ML-r²SCAN+rVV10 gives ZrO2–SrO–HfO2 glass (53 mol% ZrO2, 30 mol% SrO, 17 mol% HfO2) (remark: a learned potential made the glass) a mass density of 5.73 g/cm³.